crystal, space group, method, bulk modulus K [GPa]
As1 Ge1 O6 Y1, "P312, trigonal", ML-r2SCAN meta-GGA, 183